Please note that all values here are machine-learned estimates of the indicated method's results, not actual calculations or measurements. Some random noise has been added.

We report the surrogate HSE06 pairing energy (isolated neutral defects minus neutral pair, positive if bound) for the Sb-on-Si substitution adjacent to Cl at an interstitial site in silicon as 0.9 eV.
For the 1NN complex of the Ag-on-Ge substitution with interstitial Al in SiGe, ordered as zinc blende (the real alloy is random), surrogate HSE06 gives the neutral-pair binding energy (positive when the pair is more stable than its separate neutral parts) as 3.1 eV.
With the surrogate HSE06 functional, the defect-defect binding energy for the C_Si substitutional defect and the Mo interstitial side by side in Si (Fd-3m) (remark: all defects neutral) works out to -0.1 eV.
We report the surrogate HSE06 neutral-pair binding energy (positive when the pair is more stable than its separate neutral parts) for the nearest-neighbour configuration of one Ba atom in place of a host Ge atom and O substituting for Ge in Ge as 3.38 eV.
Here the pair binding energy (neutral charge states, negative if unbound) for Mo on the Ge sublattice adjacent to an extra Mn atom between lattice sites in germanium is given by surrogate HSE06 as about 2.4 eV.
The surrogate HSE06 value of the binding energy (energy released when two neutral defects form a neutral pair) for one Te atom in place of a host Ge atom as a nearest neighbour of substitutional Fe in germanium is 2.0 eV.
Within the surrogate HSE06 approximation, the binding energy (cost of moving the two defects far apart, all species neutral) for SiGe (F-43m) with a single S atom replacing Si sitting right next to the Sr-on-Ge substitution takes the value 3.4 eV.
[surrogate HSE06] The binding energy (neutral pair relative to its separate neutral parts, positive if bound) for a complex of the Nb_Si substitutional defect and one Cd atom in place of a host Ge atom at nearest-neighbour separation in SiGe (F-43m) is about 1.2 eV.
The cluster binding energy (isolated neutral vacancy and dopants minus the neutral cluster) that surrogate HSE06 assigns to the GaNV complex in silicon is 3.7 eV.
Surrogate HSE06 | a monovacancy with four C substituted in its first shell in Ge after capturing an interstitial Al atom (remark: all defects neutral) | binding energy of the added interstitial | 5.7 eV
The surrogate HSE06 result for the stepwise interstitial binding energy of silicon containing the Na interstitial attached to a vacancy whose nearest neighbours include three S (remark: all defects neutral) is about 3.00 eV.
